Surrogate-model predictions

At the surrogate HSE06 level, a nearest-neighbor pair of a C atom at an interstitial site and substitutional Na on the Ca sublattice in fluorite CaF2 (remark: shallow levels aren't counted) shows a +1/0 thermodynamic level (from VBM) of 4.46 eV. According to surrogate HSE06, the V_O-Na_i pair in rhombohedral LaAlO3 (remark: shallow levels aren't counted) has a position of the +3/+1 level above the VBM of 3.32 eV. According to ML-HSE06, Ag on Si's site next to interstitial Co in silicon (remark: shallow levels aren't counted) has a transition level above valence band (0/-1) of 0.8 eV. At the ML-predicted HSE06 level, the first-neighbour pair formed by Cl substituting for As and a single Y atom replacing Ga in CuAu-I ordered InGaAs2 (an ordered alloy) (remark: shallow levels aren't counted) shows a (+1/0) level measured from the valence band maximum of 0.53 eV.